Surrogate-model predictions

ML-predicted r2SCAN+rVV10 run on film of tetragonal CdGeAs₂(100) on orthorhombic Ba₃P₄(110) finished: work of separation W_sep = 1.01 J/m²
ML-predicted r2SCAN+rVV10 run on film of tetragonal CuAl₂(211) on tetragonal InGaSb₂(100) [zincblende (110)] (remark: this method failed a lab check: work of separation) finished: work of separation W_sep = 1.12 J/m²
ML-predicted r2SCAN+rVV10 run on film of trigonal Co₂AlSi₂(0001) on fcc Pt(100) finished: work of separation W_sep = 4.64 J/m²
ML-predicted r2SCAN+rVV10 run on film of tetragonal MoSi₂(101) on cubic NaF(100) (remark: this method failed a lab check: work of separation) finished: work of separation W_sep = 0.48 J/m²
ML-predicted r2SCAN+rVV10 run on film of cubic LiBr(110) on rhombohedral MnTiO₃(01-12) finished: work of separation W_sep = 0.65 J/m²
ML-predicted r2SCAN+rVV10 run on film of orthorhombic ScGe₂(010) on hexagonal Nb₃S₄(10-10) finished: work of separation W_sep = 1.65 J/m²
ML-predicted r2SCAN+rVV10 run on P6/mmm VB2(10-12) on Pm-3m TiTc(110) finished: work of separation W_sep = 4.72 J/m²
ML-predicted r2SCAN+rVV10 run on film of ZrSi2-type HfGe₂(021) on rhombohedral KNdS₂(0001) (remark: this method failed a lab check: work of separation) finished: work of separation W_sep = 0.38 J/m²